Rough figures, taken from calculations and perturbed at random.

In this work, the substitutional impurity energy in the bulk of the germanium, referenced to the principal interfacial site for Ga in place of Ge or Si at the interface of Ge on Si0.25Ge0.75(001) (1.59×10¹⁴ per cm²) (remark: the alloy is an ordered stand-in) at the approximate r2SCAN level is -0.01 eV.
Entry for As_Ge or As_Si at the interface between Si and the Si0.75Ge0.25(001) substrate (1.66×10¹⁴/cm²) (remark: the alloy is an ordered stand-in): approximate HSE06 ΔE (substituting for Ge in Si0.75Ge0.25 atomic layer 2, relative to the main interface site) = about 0.06 eV.
The energy change on moving the impurity from the main interface site to the Si site in the bulk of Si0.75Ge0.25 that approximate HSE06 assigns to Tl in place of Ge or Si at the interface of Si on Si0.75Ge0.25(001) (1.66×10¹⁴ per cm²) (remark: the alloy is an ordered stand-in) is 0.0 eV.
For the ΔE (substituting for Ga in Al0.25Ga0.75N atomic layer 2, relative to the main interface site) for Mg in place of Al or Ga at the interface of Al0.25Ga0.75N on GaN(0001) (2.85×10¹⁴ per cm²), the approximate r2SCAN value is about -0.02 eV.
